ML estimates for materials that may not exist:

compound & space group & theory & result \\
\hline
Ta2S3 & P21/m & ML-r²SCAN & formation energy -1.1 eV atom⁻¹ \\
Se$_{11}$H$_{12}$ClO$_4$Co & P$\bar{1}$ & ML-r²SCAN+rVV10 & electron effective mass 3 m₀ \\